## amorphous magnesium gallium oxide (Mg0.6Ga0.4O1.2)
ML-r²SCAN with HSE06's shift results
remark: a learned potential made the glass; this method failed a lab check
optical constant n at 633 nm: 1.79

## amorphous GeAlHfON (17.4 at.% Ge, 12.5 at.% Al, 10.5 at.% Hf, 29.8 at.% O and 29.8 at.% N)
ML-r²SCAN with HSE06's shift results
remark: a learned potential made the glass; this method failed a lab check
optical constant n at 633 nm: 2.13

## amorphous tungsten tin gallium oxide (W0.64Sn0.3Ga0.06O2.61)
ML-r²SCAN with HSE06's shift results
remark: a learned potential made the glass; this method failed a lab check
optical constant n at 633 nm: 1.90

## amorphous zirconium aluminum hafnium oxide (Zr0.5Al0.28Hf0.22O1.86)
ML-r²SCAN with HSE06's shift results
remark: a learned potential made the glass; this method failed a lab check
optical constant n at 633 nm: 2.06

## amorphous lanthanum tantalum oxide (La0.53Ta0.47O1.97)
ML-r²SCAN with HSE06's shift results
remark: a learned potential made the glass; this method failed a lab check
optical constant n at 633 nm: 2.06

## amorphous barium silicon oxide (Ba0.53Si0.47O1.47)
ML-r²SCAN with HSE06's shift results
remark: a learned potential made the glass; this method failed a lab check
optical constant n at 633 nm: 1.71

## amorphous SiBTaON (14.3 at.% Si, 12.9 at.% B, 8.6 at.% Ta, 53.2 at.% O and 10.9 at.% N)
ML-r²SCAN with HSE06's shift results
remark: a learned potential made the glass; this method failed a lab check
optical constant n at 633 nm: 1.74

## amorphous Nb27Zr27La26Y20 oxide
ML-r²SCAN with HSE06's shift results
remark: a learned potential made the glass; this method failed a lab check
optical constant n at 633 nm: 2.12

## amorphous aluminum silicon titanium oxide (Al0.45Si0.44Ti0.11O1.775)
ML-r²SCAN with HSE06's shift results
remark: a learned potential made the glass; this method failed a lab check
optical constant n at 633 nm: 1.64

## amorphous niobium scandium tantalum yttrium oxide (Nb0.36Sc0.35Ta0.19Y0.1O2.05)
ML-r²SCAN with HSE06's shift results
remark: a learned potential made the glass; this method failed a lab check
optical constant n at 633 nm: 2.15

## amorphous Si91Zr9 oxynitride with 55% N
ML-r²SCAN with HSE06's shift results
remark: a learned potential made the glass; this method failed a lab check
optical constant n at 633 nm: 1.88

## amorphous (Hf0.67Zr0.3Si0.03)O2
ML-r²SCAN with HSE06's shift results
remark: a learned potential made the glass; this method failed a lab check
optical constant n at 633 nm: 2.11

## amorphous SiBaZrON (22.5 at.% Si, 10.3 at.% Ba, 5.4 at.% Zr, 53.1 at.% O and 8.7 at.% N)
ML-r²SCAN with HSE06's shift results
remark: a learned potential made the glass; this method failed a lab check
optical constant n at 633 nm: 1.74

## amorphous aluminum barium oxide (Al0.66Ba0.34O1.33)
ML-r²SCAN with HSE06's shift results
remark: a learned potential made the glass; this method failed a lab check
optical constant n at 633 nm: 1.71

## amorphous bismuth yttrium germanium oxide (Bi0.63Y0.29Ge0.08O1.54)
ML-r²SCAN with HSE06's shift results
remark: a learned potential made the glass; this method failed a lab check
optical constant n at 633 nm: 2.23

## amorphous hafnium scandium oxide (Hf0.69Sc0.31O1.845)
ML-r²SCAN with HSE06's shift results
remark: a learned potential made the glass; this method failed a lab check
optical constant n at 633 nm: 2.10